Estimated by a model fitted to DFT

Mo(110) on top of CoSi2(110) (fluorite type) was studied in surrogate r²SCAN+rVV10 (remark: this method has passed no lab check, and failed one on pairs that react), where its ideal work of separation (W_sep) equals 4.4 J/m2.